Estimated by a model fitted to DFT

monoclinic zirconium(IV) oxide (space group P2$_1$/c), F$_\text{i}$–Li$_\text{i}$ center | ML-estimated hybrid DFT (HSE06) | binding energy (positive if they attract) (Fermi level at the conduction band's bottom): 0.4 eV
zincblende aluminium arsenide, Li$_\text{Al}$–Li$_\text{i}$ center | surrogate hybrid DFT (HSE06) | binding energy (positive if they attract) (Fermi level at mid-gap): 1.16 eV
cubic diamond (carbon), Pt$_\text{C}$–Co$_\text{i}$ center | ML-estimated hybrid DFT (HSE06) | binding energy (positive if they attract) (between neutral defects): 3.58 eV
hafnon (hafnium(IV) silicate), Re$_\text{Hf}$–Va$_\text{O}$ center | surrogate hybrid DFT (HSE06) | binding energy (positive if they attract) (Re_Hf(0) + v_O(0) → Re_Hf–v_O(0)): 0.99 eV
4H-carborundum (space group P6$_3$mc), F$_\text{C}$–F$_\text{Si}$ center | surrogate hybrid DFT (HSE06) | binding energy (positive if they attract) (F_C(+1) + F_Si(0) → F_C–F_Si(+1)): 3.77 eV
ferroelectric orthorhombic hafnium(IV) oxide, Li$_\text{Hf}$–Ti$_\text{Hf}$ center | ML-predicted hybrid DFT (HSE06) | binding energy (positive if they attract) (Li_Hf(0) + Ti_Hf(0) → Li_Hf–Ti_Hf(0)): 0.39 eV
diamond cubic elemental silicon, Au$_\text{Si}$–Sn$_\text{Si}$ center | surrogate hybrid DFT (HSE06) | binding energy (positive if they attract) (Au_Si(+1) + Sn_Si(0) → Au_Si–Sn_Si(+1)): 0.29 eV
B1 magnesium monoxide, P$_\text{Mg}$–Va$_\text{O}$ center | ML-predicted hybrid DFT (HSE06) | binding energy (positive if they attract) (Fermi level at the conduction band's bottom): 1.12 eV
α-Al2O3 (space group R-3c), Li on Al's site next to Sb on Al's site | ML-predicted hybrid DFT (HSE06) | binding energy (positive if they attract) (Li_Al(-2) + Sb_Al(0) → Li_Al–Sb_Al(-2)): 0.33 eV
zinc-blende GaAs (space group F-43m), La on Ga's site next to Sr on Ga's site | ML-estimated hybrid DFT (HSE06) | binding energy (positive if they attract) (between neutral defects): 0.13 eV
wurtzite aluminium nitride (space group P6$_3$mc), Hf$_\text{Al}$–Li$_\text{i}$ center | ML-predicted hybrid DFT (HSE06) | binding energy (positive if they attract) (Hf_Al(+1) + Li_i(+1) → Hf_Al–Li_i(+2)): -0.43 eV
zincite (zinc monoxide), As$_\text{Zn}$–H$_\text{i}$ center | estimated hybrid DFT (HSE06) | binding energy (positive if they attract) (Fermi level at the valence band's top): -1.34 eV
tungstenite (tungsten(IV) sulfide) (space group P6$_3$/mmc), Ga$_\text{W}$–Mo$_\text{W}$ center | ML-estimated hybrid DFT (HSE06) | binding energy (positive if they attract) (between neutral defects): -0.07 eV
alpha-quartz silicon(IV) oxide, Be$_\text{Si}$–C$_\text{O}$ center | ML-hybrid DFT (HSE06) | binding energy (positive if they attract) (Fermi level at the valence band's top): 7.07 eV
α-quartz germanium(IV) oxide, Ag$_\text{Ge}$–In$_\text{Ge}$ center | ML-estimated hybrid DFT (HSE06) | binding energy (positive if they attract) (Ag_Ge(-1) + In_Ge(-1) → Ag_Ge–In_Ge(-2)): 0.01 eV
CuAu-I ordered InGaAs2 (space group P-4m2), F on As's site next to Zn on Ga's site, an ordered alloy | ML-predicted hybrid DFT (HSE06) | binding energy (positive if they attract) (between neutral defects): 1.49 eV
rutile titanium(IV) oxide (space group P4$_2$/mnm), Cl$_\text{O}$–P$_\text{Ti}$ center | surrogate hybrid DFT (HSE06) | binding energy (positive if they attract) (Fermi level at mid-gap): 0.35 eV
rhombohedral perovskite lanthanum aluminium oxide, As$_\text{O}$–Fe$_\text{La}$ center | ML-hybrid DFT (HSE06) | binding energy (positive if they attract) (Fermi level at the valence band's top): 0.63 eV
zincblende indium monophosphide, Hf$_\text{In}$–S$_\text{P}$ center | surrogate hybrid DFT (HSE06) | binding energy (positive if they attract) (between neutral defects): -0.35 eV
alpha-SnO (space group P4/nmm), Si on O's site next to interstitial N | ML-estimated hybrid DFT (HSE06) | binding energy (positive if they attract) (Si_O(+4) + N_i(-1) → Si_O–N_i(+3)): 2.44 eV
boron nitride (BN) (space group F$\bar{4}$3m), Co$_\text{i}$–Cu$_\text{i}$ center | ML-predicted hybrid DFT (HSE06) | binding energy (positive if they attract) (Co_i(+1) + Cu_i(+1) → Co_i–Cu_i(+2)): -0.23 eV
bixbyite scandium sesquioxide, Ti$_\text{Sc}$–H$_\text{i}$ center | surrogate hybrid DFT (HSE06) | binding energy (positive if they attract) (between neutral defects): 2.59 eV
hexagonal La2O3 (space group P-3m1), N on O's site next to interstitial Cl | estimated hybrid DFT (HSE06) | binding energy (positive if they attract) (between neutral defects): 1.19 eV
bixbyite diindium trioxide (space group Ia$\bar{3}$), Ti$_\text{In}$–Cl$_\text{i}$ center | ML-hybrid DFT (HSE06) | binding energy (positive if they attract) (Ti_In(+1) + Cl_i(+1) → Ti_In–Cl_i(+2)): -0.06 eV